Estimates for ideal, clean interfaces

formula, theory, W_sep [J m-2]
P63/mmc Cd(0001) on Fddd TiSi2(111), estimated r²SCAN+rVV10, 1